Formula & Space group & Theory & Result \\
\hline
Na2TlInS4 & P-3m1 & ML-DFT-r2SCAN & hole effective mass m$_{p}$* 1.4 mₑ \\
Li$_{18}$Zn$_{3}$Sb$_{2}$Br$_{30}$ & Fm$\bar{3}$m, #225 & ML-DFT-r2SCAN & hole effective mass m$_{p}$* 2.1 mₑ \\
Ag4MgF6 & P4/mnc & ML-DFT-r2SCAN & hole effective mass m$_{p}$* 6 mₑ \\
LiPO$_{2}$(SO$_{4}$)·H$_{2}$O & P2$_{1}$2$_{1}$2$_{1}$, #19 & ML-DFT-r2SCAN & hole effective mass m$_{p}$* 18 mₑ \\
Ba$_{3}$ZnMo$_{2}$O$_{9}$ & P$\bar{3}$, #147 & ML-r²SCAN+U & hole effective mass m$_{p}$* 4 mₑ \\
Si$_{15}$Ti$_{4}$O$_{24}$ & P$\bar{3}$m1, #164 & ML-r²SCAN+U & hole effective mass m$_{p}$* 3.2 mₑ \\
K$_{2}$Ti$_{7}$CdCl$_{22}$ & C2/c, #15 & ML-r²SCAN+rVV10 & hole effective mass m$_{p}$* 13 mₑ \\
Ba3ScTeBr7 & P3m1 & ML-r²SCAN+rVV10 & hole effective mass m$_{p}$* 2.2 mₑ \\
Ca3Al3Si13Ag3Se11 & C2/m & ML-HSE06 with spin-orbit coupling where it matters, averaged at 300 K, over all directions & average hole effective mass (HSE06) 0.4 mₑ \\
AcAgO$_{2}$ & P6$_{3}$/mmc, #194 & ML-DFT-r2SCAN & hole effective mass m$_{p}$* 2.7 mₑ \\
SrFeO$_{2}$I & C2/m, #12 & ML-r²SCAN+U & hole effective mass m$_{p}$* 4 mₑ \\
NaLi$_{4}$AgH$_{2}$Br$_{2}$F$_{2}$ & Cmc2$_{1}$, #36 & ML-r²SCAN+rVV10 & hole effective mass m$_{p}$* 2.6 mₑ \\